{"compound": "monoclinic SnGe₃Pd₂S₁₈", "space_group": "P2₁/c, #14", "method": "ML-r²SCAN and r²SCAN+rVV10", "ε∞": 5.77}
{"compound": "amorphous SiO₂/HfO₂ with a mixed-oxide dipole layer (75% Tb, 25% Mg)", "method": "ML-r2SCAN meta-GGA", "remark": "a learned potential made the glass; this method failed a lab check; the HfO2 is largely crystalline", "Vth shift [V]": -0.408}
{"compound": "triclinic Nb₄TiHf", "space_group": "P1̄, #2", "method": "ML-r2SCAN meta-GGA", "estimated Eg [eV]": 0.00}
{"compound": "glassy Ge–As–Se–S (26 at.% Ge, 13 at.% As, 26 at.% Se and 35 at.% S)", "method": "an ML model of a learned potential", "specific mass [g/cm^3]": 3.39}
{"compound": "glassy AlTaOx (Al:Ta = 66:34)", "method": "ML-r²SCAN with HSE06's shift", "remark": "a learned potential made the glass; this method failed a lab check", "estimated optical band gap (Tauc) [eV]": 4.97}
{"compound": "orthorhombic SbMg₂AlO₆", "space_group": "Pnma, #62", "method": "ML-r2SCAN meta-GGA", "ion-clamped dielectric constant (r²SCAN)": 3.35}
{"compound": "orthorhombic Zn₅Pd₄Ru(012)", "space_group": "Pmmm, #47", "method": "ML-r2SCAN meta-GGA", "vacuum work function [eV]": 4.65}
{"compound": "1L WSSe (S side down) contacted by Ti₂CCl₂", "method": "ML-r²SCAN+rVV10 with HSE06 band edges", "remark": "this method failed a lab check", "electron barrier height [eV]": 0.72}
{"compound": "glassy SiBaAlBOx (Si:Ba:Al:B = 39:28:26:7)", "method": "ML-r²SCAN with HSE06's shift", "remark": "a learned potential made the glass; this method failed a lab check", "estimated optical band gap (Tauc) [eV]": 6.15}
{"compound": "monoclinic Zn₂TeSe", "space_group": "Cm, #8", "system": "single Te ↔ Zn site swap, charge: 0", "method": "ML-r²SCAN+rVV10", "total energy change on exchanging the positions of two nearby atoms [eV]": 5.14}
{"compound": "orthorhombic InOF(011)/cubic ZnSe(110)", "method": "ML-r²SCAN+rVV10 with HSE06 band edges", "valence-band offset (film minus the substrate) [eV]": -2.52}
{"compound": "glassy Si-Ta-Ti-O-N (cation ratio Si:Ta:Ti = 68:24:8, N/(N+O) = 0.2)", "method": "an ML model of a learned potential", "specific mass [g/cm^3]": 3.74}
{"compound": "rhombohedral ZrNa₄K₂P₂O₁₀", "space_group": "R3̄m, #166", "method": "ML-r2SCAN meta-GGA", "K0 [GPa]": 72}
{"compound": "glassy BYSiOx (B:Y:Si = 75:13:12)", "method": "ML-r²SCAN+rVV10", "remark": "a learned potential made the glass", "elastic modulus (E) [GPa]": 50.0}
{"compound": "monoclinic AcDy₃Se₆(100)", "space_group": "P2₁/m, #11", "system": "from the bulk band edges", "method": "ML-HSE06 hybrid DFT", "remark": "4f levels left out", "ionisation energy [eV]": 5.34}
{"compound": "orthorhombic FeFN", "space_group": "Pnma, #62", "method": "ML-r2SCAN meta-GGA", "estimated Eg [eV]": 0.20}